Within ML-r2SCAN meta-GGA, the (100) surface of TiNbB4 in Cmce is found to have a work function φ of 4.50 eV.

Within ML-r2SCAN meta-GGA, the (131) surface of Sc2ZrS3 in C2/m is found to have a work function φ of 2.76 eV.

The (105) surface of LaPd3 in I4/mmm was studied in ML-r2SCAN meta-GGA, where its work function φ equals 3.41 eV.

The (11-20) surface of Tb2GePd3Se8S in R3m was studied in ML-r2SCAN meta-GGA, where its work function φ equals 5.12 eV.

the (01-14) trigonal Ir7Bi6In3Sc surface in P-3m1, No. 164 was studied in ML-r2SCAN meta-GGA, where its work function φ equals 4.24 eV.

the (001) monoclinic ScBa5O6 surface in C2/m, No. 12 was studied in ML-r2SCAN meta-GGA, where its work function φ equals 2.64 eV.

the (111) D03 AlFe3 surface was studied in ML-r2SCAN meta-GGA, where its work function φ equals 4.04 eV.

Within ML-r2SCAN meta-GGA, the (0001) rhombohedral Bi7Fe5Tl2Na3 surface in R-3m, No. 166 is found to have a work function φ of 3.34 eV.

the (11-22) hexagonal Li2SrN3 surface in P6_3/mmc, No. 194 was studied in ML-r2SCAN meta-GGA, where its work function φ equals 2.30 eV.

The (201) surface of La2Co5B4 in C2/m was studied in ML-r2SCAN meta-GGA, where its work function φ equals 3.15 eV.

Within ML-r²SCAN+rVV10, the (10-1) monoclinic Bi4Pd2Sr3 surface in C2/m, No. 12 is found to have a work function φ of 3.52 eV.

the (211) cubic Rh3Ta surface in Pm-3m, No. 221 was studied in ML-r2SCAN meta-GGA, where its work function φ equals 4.45 eV.

The (01-15) surface of Ca3Ni7B2 in R-3m was studied in ML-r2SCAN meta-GGA, where its work function φ equals 3.23 eV.

the (10-11) rhombohedral Th2CSe surface in R-3m, No. 166 was studied in ML-r2SCAN meta-GGA, where its work function φ equals 3.41 eV.

Within ML-r2SCAN meta-GGA, the (111) tetragonal Sn2Ga8Co9 surface in P4/mmm, No. 123 is found to have a work function φ of 4.53 eV.

The (0001) surface of Y4TeS2 in R-3m was studied in ML-r2SCAN meta-GGA, where its work function φ equals 3.72 eV.